Estimates, from a fitted model

ML-estimated bandgap [electron volts]
BiS0.01Se0.99I 1.32
Si0.5Al0.5Sb 1.27
GeHfS4 2.30
CuNdSrTe3 1.34
DyTl3Te3 0.71
InSb0.9P0.1 0.20
Cs1.4Rb0.6MgGe3Se8 2.20
Ge3Mo2Pd3Se20W2 1.16
In1.3Ga0.7S3 2.65
Sm3InS5.76O0.24 2.02
Pd0.99Zn0.01O2 0.71
Yb12IO20 4.20
Sn0.95Na0.05Se 0.91
BN0.9As0.1 4.33
PdK2I6 1.11
BiCr4O6S6Tb3 1.22
MnTeO4 2.52
EuHgGeTe4 1.18
InTb5S9 2.24
Ag2CdGe2S6 2.35
LaGe3N5 3.14
ScNaRb2Cl6 5.43
CsNa0.94Rb0.06Se 2.79
Pb2Ta2Se4O15 (C2/c) 3.95
BiNiSO (P4/nmm) 0.75
In2BV3O12 2.93
Cr3MnTa3O14 2.55
CuInSe1.9Te0.1 0.98
Fe0.17Zr0.03Y0.97Se2 (P-3m1) 0.87
Ba2Ca2FeO11W2 1.89
Y2S0.97Te0.03Se2 2.25
TiNiMo0.0056W0.0224O3 2.48